Surrogate-model predictions

Crystal  Method  Remark  Work of separation [J/m²]
film of CoSi (100) on Mg (10$\bar{1}$0)  ML-r²SCAN+rVV10  -  2.2
film of Al (110) on ScAl$_3$ (100)  ML-r²SCAN+rVV10  -  2
film of LiI (100) on GaSb (100)  ML-r²SCAN+rVV10  -  0.4
I4/mmm MoSi2(001) on P63/mmc Os(10-10)  ML-r²SCAN+rVV10  -  5
P213 CoSi(100) on P42/ncm AuBr(001)  ML-r²SCAN+rVV10  this method failed a lab check: work of separation  0.7
film of Au (100) on CoAl (111)  ML-r²SCAN+rVV10  -  3.3
Cmcm TiSi2(021) on R-3m RbDyO2(10-14)  ML-r²SCAN+rVV10  this method failed a lab check: work of separation  1.1
film of Cu (100) on TiSi (210)  ML-r²SCAN+rVV10  -  3.2
Co (0001)–SiO$_2$ (001) (α-cristobalite structure) interface  ML-r²SCAN+rVV10  this method failed a lab check: a work of adhesion's change between two substrates  2
film of Nb$_3$Sn (100) on RbCl (100)  ML-r²SCAN+rVV10  this method failed a lab check: work of separation  0.5
film of Pd$_3$P$_2$S$_8$ (0001) on CaZn$_2$P$_2$ (0001)  ML-r²SCAN+rVV10  -  0.2
film of Ag (100) on monoclinic ZrO$_2$ (111)  ML-r²SCAN+rVV10  this method failed a lab check: work of separation  0.7
film of SiC (110) (F$\bar{4}$3m) on KMgF$_3$ (110)  ML-r²SCAN+rVV10  -  1.7
film of MgGeP$_2$ (001) on MgRh$_2$O$_4$ (100)  ML-r²SCAN+rVV10  -  3.5
P4/nmm NdOCl(001) on Fm-3m NaCl(100)  ML-r²SCAN+rVV10  -  0.5
film of Co$_2$B (101) on V$_5$Si$_3$ (100)  ML-r²SCAN+rVV10  -  4.9
film of AuSn (0001) on hexagonal CdS (0001)B  ML-r²SCAN+rVV10  this method failed a lab check: work of separation  1.2
film of V$_2$B$_3$ (010) on Ni$_3$P (110)  ML-r²SCAN+rVV10  -  5
Pnnm OsP2(010) on Fm-3m LiCl(100)  ML-r²SCAN+rVV10  -  0.3
film of Cu$_3$TaS$_4$ (100) on Pr$_2$O$_2$S (01$\bar{1}$1)  ML-r²SCAN+rVV10  -  0.9
film of Pa (110) on Cu$_2$ZnGeSe$_4$ (101)  ML-r²SCAN+rVV10  this method failed a lab check: work of separation  3.2
film of ScSe (100) on Sr$_3$As$_4$ (010)  ML-r²SCAN+rVV10  this method failed a lab check: work of separation  0.6
film of Zr$_5$Te$_4$ (100) on NbIr$_3$ (110)  ML-r²SCAN+rVV10  -  3.2
P63/mmc Nb4AlC3(0001) on Fm-3m RbF(100)  ML-r²SCAN+rVV10  this method failed a lab check: work of separation  0.4